Surrogate-model predictions

With surrogate r2SCAN+rVV10, we obtain for the Ni(111)/Ca(100) interface a work of separation of 2.63 J/m².
With surrogate r2SCAN+rVV10, we obtain for I4/mmm WSi2(001) on Pm-3m HoTl(110) a work of separation of 2.82 J/m².
Calculations on the Fe(110)/PtGe(101) interface with surrogate r2SCAN+rVV10 yield a work of separation of 3.52 J/m².
Calculations on LaPO₄(010) covered by TiAl(101) with surrogate r2SCAN+rVV10 (remark: this method failed a lab check: a work of adhesion's change between two substrates) yield a work of separation of 1.04 J/m².
With surrogate r2SCAN+rVV10, we obtain for the CuAl₂(211)/SiSe₂(100) interface (remark: this method failed a lab check: work of separation) a work of separation of 0.34 J/m².
Calculations on the Ti₃AlN(100)/SmSF(001) interface with surrogate r2SCAN+rVV10 (remark: this method failed a lab check: work of separation) yield a work of separation of 1.8 J/m².
With surrogate r2SCAN+rVV10, we obtain for Pnma Sr3SiO(010) on Fd-3m Y2Ti2O7(100) a work of separation of 2.32 J/m².
Calculations on the ZrTe(101̄0)/CrB(010) interface with surrogate r2SCAN+rVV10 yield a work of separation of 2.04 J/m².
With surrogate r2SCAN+rVV10, we obtain for the Na(110)/MgAu(100) interface a work of separation of 1.58 J/m².
With surrogate r2SCAN+rVV10, we obtain for the TiC(100)/BaAl₂Te₄(100) interface (remark: this method failed a lab check: work of separation) a work of separation of 0.3 J/m².
With surrogate r2SCAN+rVV10, we obtain for Im-3m V(100) on Immm V3B4(001) a work of separation of 7.01 J/m².
With surrogate r2SCAN+rVV10, we obtain for the SrHg(100)/La₂O₂Te(101) interface (remark: this method failed a lab check: work of separation) a work of separation of 0.77 J/m².
Calculations on P63/mmc Tc(0001) on P63/mmc Ti(10-11) with surrogate r2SCAN+rVV10 yield a work of separation of 5.08 J/m².
With surrogate r2SCAN+rVV10, we obtain for C2/m NbAs2(20-1) on F-43m AlAs(110) (remark: this method failed a lab check: work of separation) a work of separation of 1.08 J/m².
With surrogate r2SCAN+rVV10, we obtain for Fm-3m Co2FeAl(110) on Fm-3m Rh2P(111) a work of separation of 3.02 J/m².
With surrogate r2SCAN+rVV10, we obtain for P63/mmc Os(0001) on Pm-3n Nb3Te(100) a work of separation of 4.42 J/m².
With surrogate r2SCAN+rVV10, we obtain for YSi(010) covered by Li(110) (remark: this method has passed no lab check, and failed one on pairs that react) a work of separation of 1.24 J/m².
With surrogate r2SCAN+rVV10, we obtain for the SrCN₂(011̄2)/CuCrO₂(011̄2) interface a work of separation of 0.95 J/m².
With surrogate r2SCAN+rVV10, we obtain for P-6m2 WN(10-10) on P63/mmc PtSn(10-11) a work of separation of 1.38 J/m².
With surrogate r2SCAN+rVV10, we obtain for CaMoO₄(112) covered by Cd(0001) (remark: this method failed a lab check: a work of adhesion's change between two substrates) a work of separation of 0.4 J/m².
Calculations on the LaRh(001)/RuS₂(100) interface with surrogate r2SCAN+rVV10 (remark: this method failed a lab check: work of separation) yield a work of separation of 2.07 J/m².
Calculations on Fm-3m CoSi2(110) on P42/mnm ZnF2(100) with surrogate r2SCAN+rVV10 (remark: this method failed a lab check: work of separation) yield a work of separation of 1.2 J/m².
With surrogate r2SCAN+rVV10, we obtain for the TbMg(110)/ScSb(100) interface a work of separation of 1.5 J/m².
Calculations on the CuAlTe₂(110)/K₂Te(110) interface with surrogate r2SCAN+rVV10 yield a work of separation of 0.5 J/m².
With surrogate r2SCAN+rVV10, we obtain for the AuSn(101̄1)/BPO₄(100) interface (remark: this method failed a lab check: work of separation) a work of separation of 0.32 J/m².
With surrogate r2SCAN+rVV10, we obtain for Ca(001) on B-ended ReB2(0001) (rhenium diboride structure) (remark: this method has passed no lab check, and failed one on pairs that react) a work of separation of 2.72 J/m².
With surrogate r2SCAN+rVV10, we obtain for P63/mmc Ti2GaC(0001) on Fddd TiSi2(001) a work of separation of 4.31 J/m².
With surrogate r2SCAN+rVV10, we obtain for the FeSe₂(101)/SrTiO₃(110) interface a work of separation of 0.82 J/m².
With surrogate r2SCAN+rVV10, we obtain for the ZrPtGe(001)/monoclinic HfO₂(101̄) interface (remark: this method failed a lab check: work of separation) a work of separation of 1.59 J/m².
Calculations on the KPrO₂(101̄4)/HfSe₃(001) interface with surrogate r2SCAN+rVV10 yield a work of separation of 0.65 J/m².
With surrogate r2SCAN+rVV10, we obtain for the ScB₂(101̄1)/Ti₆Ge₅(011) interface a work of separation of 2.96 J/m².
Calculations on I4/mmm NbPd3(001) on P-6m2 GaSe(0001) with surrogate r2SCAN+rVV10 (remark: this method failed a lab check: work of separation) yield a work of separation of 0.99 J/m².